Estimated by a model fitted to DFT

[ML-predicted HSE06] wurtzite BeO [P63mc], Hf on Be's site next to interstitial Co: binding energy (positive if they attract) (Hf_Be(-1) + Co_i(-1) → Hf_Be–Co_i(-2)) = 2.45 eV
[estimated HSE06] zirconium(IV) silicate (ZrSiO₄) [I4₁/amd, no. 141], Coᵢ-Hᵢ associate: binding energy (positive if they attract) (Co_i(-1) + H_i(-1) → Co_i–H_i(-2)) = 0.13 eV
[ML-HSE06] gallium mononitride (GaN), Re(Ga)-Liᵢ associate (remark: shallow levels aren't counted): transition level above valence band (+3/+2) = 1.09 eV
[ML-HSE06] 4H-carborundum, Ag(C)-Fᵢ associate: binding energy (positive if they attract) (Fermi level at the conduction band's bottom) = -0.48 eV
[ML-HSE06] β-Ga2O3 [C2/m], Mo on Ga's site next to a vacancy of O: binding energy (positive if they attract) (Mo_Ga(+1) + v_O(0) → Mo_Ga–v_O(+1)) = 0.3 eV
[estimated r2SCAN] tungsten(IV) sulfide (WS₂) [P6₃/mmc, no. 194], interstitial Li (Liᵢ) diffusion, bulk 2H, 1+ charge state: migration barrier = 0.76 eV
[ML-predicted HSE06] beta-trisilicon tetranitride, Ga(Si)-Hᵢ associate: binding energy (positive if they attract) (Fermi level at the conduction band's bottom) = -0.46 eV
[surrogate HSE06] cubic zinc monosulfide, Beᵢ-Nᵢ associate: binding energy (positive if they attract) (Fermi level at the conduction band's bottom) = 0.45 eV
[ML-predicted r2SCAN] hafnium(IV) silicate (HfSiO₄) [I4₁/amd, no. 141], interstitial As (Asᵢ) diffusion, zircon-type, 5+ charge state: migration barrier = 1.62 eV
[surrogate r2SCAN] aluminum(III) oxide (Al₂O₃) [C2/m, no. 12], interstitial Sb (Sbᵢ) diffusion, θ-phase, 3+ charge state: migration barrier = 1.42 eV
[ML-HSE06] gallium(III) antimonide (GaSb), interstitial Au (Auᵢ) diffusion, 1+ charge state: migration barrier = 0.35 eV
[estimated HSE06] α-quartz germanium(IV) oxide, F(O)-Cᵢ associate: binding energy (positive if they attract) (F_O(-1) + C_i(0) → F_O–C_i(-1)) = 2.17 eV
[estimated HSE06] gallium monoarsenide (GaAs), interstitial Hf (Hfᵢ) diffusion, 1+ charge state: migration barrier = 2.03 eV
[ML-HSE06] elemental silicon (Si), P(Si)-Cᵢ associate (remark: shallow levels aren't counted): transition level above valence band (0/-1) = 0.89 eV
[estimated HSE06] m-zirconium(IV) oxide, Fe-on-Zr substitution paired with vanadium at an interstitial site (remark: shallow levels aren't counted): transition level above valence band (-1/-2) = 4.59 eV
[ML-estimated HSE06] aluminium nitride (AlN), Mn(Al)-Feᵢ associate (remark: shallow levels aren't counted): transition level above valence band (0/-1) = 4.26 eV